Calculated results with some random noise added

GaN, carbon–indium complex (C_N–In_Ga) by approximate HSE06 => acceptor ionization energy (0/−) 1.05 eV
theta-Al₂O₃ [C2/m], hydrogen in an interstitial position (Hᵢ) by approximate HSE06 => trap level Et − Ev (+/−) 4.19 eV
monoclinic HfO₂ [P2₁/c], strontium–copper complex (Sr_Hf–Cuᵢ) by approximate HSE06 (remark: the host may rearrange around Sr_Hf(0)) => binding energy Eb for neutral defects (positive means attraction) 5.99 eV
4H-CSi, carbon–nitrogen complex (C_Si–Nᵢ) by approximate HSE06 (remark: C_Si–N_i(0) can rearrange into a lower defect; C_Si–N_i can rearrange into a lower defect; N_i can rearrange into a lower defect) => binding energy Eb for neutral defects (positive means attraction) 2.28 eV
diamond cubic Si [Fd-3m], Sb on Si's site next to interstitial F by approximate HSE06 => binding energy Eb for EF at midgap (positive means attraction) 0.71 eV